However they are worded, all statements below give machine-learned estimates of the named method's results, not calculations or measurements. Some random noise has been added.

[ML-estimated r2SCAN] The interfacial work of separation for the In(101)/rock salt-type NaF(001) interface with 0.33 ML of Mg (remark: not checked against measurements) is 0.47 J/m².
Entry for an interface holding 0.67 ML of S between Rh(111) and rutile-type TiO2(101) (remark: this method failed a lab check: a work of adhesion's change between two substrates): ML-estimated r2SCAN+rVV10 work of separation after relaxation = about 0.54 J/m2.
Method: ML-estimated r2SCAN+rVV10; property: relaxed work of separation; structure: the TiN(001)/BaO-ended BaTiO3(001) (cubic perovskite structure) interface after the addition of 12.6 atoms of C per square nanometre (remark: this method failed a lab check: a work of adhesion's change between two substrates); value: 0.3 J/m2.
For the work of separation of Nb(110) bonded to Si-ended La2SiO5(010) (X1 oxyorthosilicate structure) with N at 1 monolayer coverage in between (remark: not checked against measurements), ML-estimated r2SCAN yields about 1.1 J/m².
ML-estimated r2SCAN+rVV10 | SiO2(0001) (quartz structure) coated with W(110), with Cr at an areal density of 3.6 nm^-2 at the boundary (remark: this method failed a lab check: a work of adhesion's change between two substrates) | work of separation after relaxation | 0.7 J/m²
The entry for the Ag(111)/TaN-ended Ta2N(-12-11) (ε-Fe2N structure) interface after the addition of 0.87 ML of Cl (remark: not checked against measurements) records the ML-estimated r2SCAN relaxed film-substrate work of separation as 0.4 J/m2.
The entry for Sr(111) on CuAl2-type W2B(101) with Cl at an areal density of 11.5 nm^-2 trapped beneath the film (remark: this method has passed no lab check, and failed one on pairs that react) records the ML-estimated r2SCAN+rVV10 relaxed work of separation (cost per unit area of detaching the film, with the impurity on the more favourable face) as 1.4 J/m².
In this work, the relaxed separation work (lower of the values for leaving the impurity on the film or on the substrate) for Cu(001) on rock salt-type TiC(110) with a sheet density of 2.5e14 S atoms per cm² where the two meet (remark: not checked against measurements) at the ML-estimated r2SCAN level is 2.9 J/m2.
For Re(0001) deposited over 1/3 ML of C on MoO2(010) (tugarinovite structure) (remark: this method has passed no lab check, and failed one on pairs that react), the relaxed separation work expected from ML-estimated r2SCAN+rVV10 is about 2.15 J/m2.
Entry for In(101) on ZrO2(001) (tetragonal zirconia structure) with 1.29 ML of S trapped beneath the film (remark: this method failed a lab check: a work of adhesion's change between two substrates): ML-estimated r2SCAN+rVV10 separation energy per unit area (after relaxation, impurity kept on the side that minimizes the energy) = about 0.7 J/m².
The ML-estimated r2SCAN data give the relaxed interfacial work of separation for an interface holding B at a coverage of 0.55 ML between Pd(111) and wurtzite-type BeO(10-10) (remark: not checked against measurements) as 0.1 J/m².
ML-estimated r2SCAN puts the work of adhesion (energy per area to part the interface into relaxed surfaces, leaving the impurity where the energy is lower) for the Cr(110)/Fe2P-type Pd2Si(10-11) interface after the addition of Cl at an areal density of 12.9 nm^-2 (remark: not checked against measurements) at 0.6 J/m2.
